Surrogate-model predictions

formula, functional, remark, result
Pd2B (010) [Pnnm]/TaSb2 (001) [C2/m] interface, ML-estimated r²SCAN+rVV10, -, work per unit area to separate the interface into two free surfaces 2.89 J/m²
Rh(001) on NiSi2(110) (fluorite structure), ML-estimated r²SCAN+rVV10, "this method has passed no lab check, and failed one on pairs that react", reversible work per unit area to separate the interface into two free surfaces 4.71 J/m²
MoB (001) [I41/amd]/V3S (100) [I-42m] interface, ML-estimated r²SCAN+rVV10, -, work per unit area to separate the interface into two free surfaces 3.75 J/m²
Bi2O2Se (101) [I4/mmm]/CdTe (110) [F-43m] interface, ML-estimated r²SCAN+rVV10, -, work per unit area to separate the interface into two free surfaces 0.26 J/m²
NiGe (001) [Pnma]/MnIr (112) [P4/mmm] interface, ML-estimated r²SCAN+rVV10, -, work per unit area to separate the interface into two free surfaces 3.38 J/m²
Pm-3m VIr3(110) on Imma Ca3GeO(121), ML-estimated r²SCAN+rVV10, this method failed a lab check: work of separation, work per unit area to separate the interface into two free surfaces 2.65 J/m²
CoAl (110) [Pm-3m]/Ir (111) [Fm-3m] interface, ML-estimated r²SCAN+rVV10, -, work per unit area to separate the interface into two free surfaces 4.9 J/m²
AgBr (111) [Fm-3m]/RbDyO2 (0001) [R-3m] interface, ML-estimated r²SCAN+rVV10, -, work per unit area to separate the interface into two free surfaces 0.53 J/m²